Formula & Method & Remark & Unrelaxed work of separation [J/m²] \\
\hline
crystalline TaZnN2 on amorphous HfO2 with 4.5 O/nm² between them & ML-r²SCAN & a learned potential made the glass & 4.3 \\
crystalline Ta3HfN4 electrode on a-SiO2 & ML-r²SCAN & a learned potential made the glass & 0.5 \\